Values estimated by a neural network

At the ML-r2SCAN level, Co15Ga in Pm-3m, #221 shows a reflectance (dip in reflectance) of 55 %.